According to ML-r²SCAN, tetragonal YV2CoRh4 (space group I4mm) has a transverse sound speed of 2.73 km/s.